Estimated by a model fitted to DFT

{"compound": "polar orthorhombic HfO2", "space_group": "Pca21", "system": "zirconium in place of one hafnium atom next to an extra, interstitial sodium atom", "method": "ML-predicted HSE06", "remark": "shallow levels aren't counted", "+1/0 ionization level above the VBM [eV]": 5.31}